Values estimated by a neural network (not calculations).

ML-DFT-r2SCAN run on Co2 Ir14 Ni1 Rh2 Zn8 (space group C2/m, monoclinic) finished: shear modulus = 114 GPa